Predictions of a model fitted to DFT for materials that may not exist.

ML-r²SCAN with HSE06's shift run on melt-quenched amorphous GeSbSe (atomic ratio Ge:Sb:Se = 44:34:22) (remark: a learned potential made the glass; this method failed a lab check) finished: estimated Tauc gap = 0.27 eV
ML-HSE06 run on CeY3Te6Pd4Se2 (space group P3m1) finished: estimated energy band gap = 0.06 eV
ML-r²SCAN with HSE06 band edges run on ZnSe2O5 (space group Pbcn), Al on Zn's site (remark: further charges may be stable) finished: (1+/0) charge transition level above the VBM = 2.83 eV
ML-r²SCAN with hybrid band edges run on amorphous Zr0.9Sb0.1O2.05 on GaN (remark: a learned potential made the glass; this method failed a lab check) finished: conduction band offset (CBO, Zr0.9Sb0.1O2.05 minus GaN) = 1.20 eV
ML-r²SCAN run on MoRe5B2 (space group Amm2) finished: compression modulus = 365 GPa
ML-r²SCAN+rVV10 with HSE06 band edges run on CdBr2(0001) [4H polytype]/CuInTe2(001), lattice match 2 finished: valence band discontinuity ΔEv (positive if higher in CdBr2) = -2.26 eV
ML-r²SCAN+rVV10 run on melt-quenched amorphous InSbSe (atomic ratio In:Sb:Se = 4:45:51) (remark: a learned potential made the glass) finished: elastic modulus = 22.4 GPa
ML-r²SCAN with HSE06 band edges run on trigonal Mg2CaAs2 (space group #164), Mn substituting for Mg, at the chemical potential limit most favorable to the defect (remark: further charges may be stable) finished: midgap formation energy = 0.06 eV